Within ML-r2SCAN meta-GGA, melt-quenched amorphous Nb–Cu–Y (50 at.% Nb, 42 at.% Cu and 8 at.% Y) (remark: a learned potential made the glass) is found to have a formation energy per atom (E_form) of 0.15 eV per atom.

amorphous C58B42 at 3.028 g/cm³ was studied in ML-r2SCAN+rVV10 (remark: a learned potential made the glass), where its formation energy per atom (E_form) equals 0.49 eV per atom.

Within ML-r2SCAN+rVV10, amorphous Mo93Sr7 oxynitride with 83% N (remark: a learned potential made the glass) is found to have a formation energy per atom (E_form) of -0.79 eV per atom.

Within ML-r2SCAN+rVV10, glassy Al-B-O-N (cation ratio Al:B = 65:35, N/(N+O) = 0.16) (remark: a learned potential made the glass) is found to have a formation energy per atom (E_form) of -2.65 eV per atom.

amorphous Al45Hf42Si13 oxide was studied in ML-r2SCAN+rVV10 (remark: a learned potential made the glass), where its formation energy per atom (E_form) equals -3.40 eV per atom.

amorphous Zn45Ga29In26 oxide was studied in ML-r2SCAN+rVV10 (remark: a learned potential made the glass), where its formation energy per atom (E_form) equals -1.75 eV per atom.

Within ML-r2SCAN+rVV10, glassy BiNbOx (Bi:Nb = 51:49) (remark: a learned potential made the glass) is found to have a formation energy per atom (E_form) of -2.23 eV per atom.

Within ML-r2SCAN+rVV10, glassy Ge–Se–S (22 at.% Ge, 26 at.% Se and 52 at.% S) (remark: a learned potential made the glass) is found to have a formation energy per atom (E_form) of -0.14 eV per atom.

amorphous Sc76W17Cu7 was studied in ML-r2SCAN meta-GGA (remark: a learned potential made the glass), where its formation energy per atom (E_form) equals 0.15 eV per atom.

amorphous Nb73Si17Hf6Ir4 oxide was studied in ML-r2SCAN+rVV10 (remark: a learned potential made the glass), where its formation energy per atom (E_form) equals -2.87 eV per atom.

Within ML-r2SCAN+rVV10, glassy Ge–As–Sb–S (9 at.% Ge, 11 at.% As, 25 at.% Sb and 55 at.% S) (remark: a learned potential made the glass) is found to have a formation energy per atom (E_form) of -0.17 eV per atom.

glassy indium gallium lanthanum oxide (In0.56Ga0.35La0.09O1.5) was studied in ML-r2SCAN+rVV10 (remark: a learned potential made the glass), where its formation energy per atom (E_form) equals -2.04 eV per atom.

amorphous Si45Al43H12 oxynitride with 35% N was studied in ML-r2SCAN+rVV10 (remark: a learned potential made the glass), where its formation energy per atom (E_form) equals -2.26 eV per atom.

Within ML-r2SCAN+rVV10, amorphous Zn91Ge9 oxide (remark: a learned potential made the glass) is found to have a formation energy per atom (E_form) of -1.57 eV per atom.

Within ML-r2SCAN+rVV10, amorphous As40Ta22Te38 (remark: a learned potential made the glass) is found to have a formation energy per atom (E_form) of -0.16 eV per atom.

amorphous Mg82H14N4 at 2.285 g/cm³ was studied in ML-r2SCAN+rVV10 (remark: a learned potential made the glass), where its formation energy per atom (E_form) equals 0.03 eV per atom.

glassy Ge–Sb–Se (14 at.% Ge, 13 at.% Sb and 73 at.% Se) was studied in ML-r2SCAN+rVV10 (remark: a learned potential made the glass), where its formation energy per atom (E_form) equals -0.12 eV per atom.

Within ML-r2SCAN+rVV10, amorphous B31Ag18Te41Se10 (remark: a learned potential made the glass) is found to have a formation energy per atom (E_form) of 0.02 eV per atom.

glassy silicon indium oxide (In/(Si+In) = 0.1) was studied in ML-r2SCAN+rVV10 (remark: a learned potential made the glass), where its formation energy per atom (E_form) equals -2.83 eV per atom.

Within ML-r2SCAN meta-GGA, melt-quenched amorphous Fe–Y–B (73 at.% Fe, 7 at.% Y and 20 at.% B) (remark: a learned potential made the glass) is found to have a formation energy per atom (E_form) of 0.03 eV per atom.

melt-quenched amorphous Fe–Zr–B (88 at.% Fe, 3 at.% Zr and 9 at.% B) was studied in ML-r2SCAN meta-GGA (remark: a learned potential made the glass), where its formation energy per atom (E_form) equals 0.08 eV per atom.

amorphous Sb41As28Se31 was studied in ML-r2SCAN+rVV10 (remark: a learned potential made the glass), where its formation energy per atom (E_form) equals -0.01 eV per atom.

amorphous C84P16 oxide was studied in ML-r2SCAN+rVV10 (remark: a learned potential made the glass), where its formation energy per atom (E_form) equals -2.07 eV per atom.

glassy Hf-Al-Si-O-N (cation ratio Hf:Al:Si = 47:33:20, N/(N+O) = 0.15) was studied in ML-r2SCAN+rVV10 (remark: a learned potential made the glass), where its formation energy per atom (E_form) equals -3.08 eV per atom.